Estimates from a network trained on simulations (not simulated directly):

Compound	Functional	Remark	Electron barrier from the first layer into the second layer [eV]
CdS1−xTex (x = 0.25)/AlxGa1−xSb (x = 0.0625) interface on GaSb(001)	ML-HSE06 + spin-orbit coupling	this method failed a lab check	0.6
Hg0.25Mg0.75S0.8125Se0.1875/InxGa1−xP (x = 0.875) interface on GaAs(110)	ML-HSE06 + spin-orbit coupling	this method failed a lab check	0.1
GaAs1−xSbx (x = 0.4375)/Hg0.6875Cd0.3125S0.8125Te0.1875 interface on In0.1875Ga0.8125As(001)	ML-HSE06 + spin-orbit coupling	this method failed a lab check	-1.1
ZnS1−xTex (x = 0.875)/ZnS interface on GaAs(001)	ML-HSE06 + spin-orbit coupling	this method failed a lab check	-0.4
GaAs1−xSbx (x = 0.6875)/InxGa1−xAs (x = 0.8125) interface on In0.625Al0.375As(001)	ML-HSE06 + spin-orbit coupling	this method failed a lab check	-0.7
InxGa1−xSb (x = 0.125)/In0.625Ga0.375As0.75Sb0.25 interface on GaSb(001)	ML-HSE06 + spin-orbit coupling	this method failed a lab check	-0.7
ZnO/AlxGa1−xN (x = 0.125) interface on ZnO(0001)	ML-HSE06 + spin-orbit coupling	this method failed a lab check	0.4
In0.25Ga0.75As0.3125P0.6875/AlAs interface on GaAs0.875Sb0.125(110)	ML-HSE06 + spin-orbit coupling	this method failed a lab check	0.2
InxGa1−xAs (x = 0.875)/GaAs1−xPx (x = 0.125) interface on GaAs(110)	ML-HSE06 + spin-orbit coupling	this method failed a lab check	0.5
In0.25Al0.1875Ga0.5625As/MgS0.8125Se0.125Te0.0625 on GaAs0.9375P0.0625(001)	ML-HSE06 + spin-orbit coupling	this method failed a lab check	0.5
AlxGa1−xSb (x = 0.125)/Zn0.75Mg0.25Se0.1875Te0.8125 interface on InP(110)	ML-HSE06 + spin-orbit coupling	this method failed a lab check	0.3
Hg0.6875Zn0.1875Cd0.125S0.0625Te0.9375/HgxMg1−xTe (x = 0.5625) interface on CdTe(001)	ML-HSE06 + spin-orbit coupling	this method failed a lab check	0.5
GaAs1−xPx (x = 0.0625)/AlAs1−xPx (x = 0.75) interface on GaAs(001)	ML-HSE06 + spin-orbit coupling	this method failed a lab check	-0.3
In0.1875Al0.8125Sb/AlAs on InAs0.75Sb0.25(001)	ML-HSE06 + spin-orbit coupling	this method failed a lab check	-0.8
Al0.375Ga0.625Sb/Al0.875Ga0.125As0.9375Sb0.0625 on InAs(110)	ML-HSE06 + spin-orbit coupling	this method failed a lab check	-0.4
AlP/In0.125Al0.5625Ga0.3125P interface on In0.8125Ga0.1875As(001)	ML-HSE06 + spin-orbit coupling	this method failed a lab check	0.1
In0.875Ga0.125As0.875Sb0.125/In0.875Ga0.125As0.5P0.5 on GaSb(110)	ML-HSE06 + spin-orbit coupling	this method failed a lab check	0.1
In0.3125Ga0.6875As0.4375P0.5625/AlP on AlP(001)	ML-HSE06 + spin-orbit coupling	this method failed a lab check	-0.4
Zn0.4375Cd0.5625Se/In0.375Al0.5Ga0.125As on InP(110)	ML-HSE06 + spin-orbit coupling	this method failed a lab check	0.3
MgS1−xSex (x = 0.5625)/InAs1−xPx (x = 0.625) interface on ZnSe0.9375Te0.0625(001)	ML-HSE06 + spin-orbit coupling	this method failed a lab check	-0.9
In0.1875Al0.1875Ga0.625N/Al0.6875Ga0.3125N on GaN(0001)	ML-HSE06 + spin-orbit coupling	this method failed a lab check	1.1
InxGa1−xSb (x = 0.3125)/InN interface on GaSb(001)	ML-HSE06 + spin-orbit coupling	this method failed a lab check	-0.9
HgxCd1−xTe (x = 0.625)/CdxMg1−xTe (x = 0.75) interface on In0.75Al0.25P0.9375Sb0.0625(110)	ML-HSE06 + spin-orbit coupling	this method failed a lab check	0.7
Al0.5625Ga0.4375As/Zn0.5625Cd0.4375Se0.625Te0.375 on Ge(110)	ML-HSE06 + spin-orbit coupling	this method failed a lab check	-0.5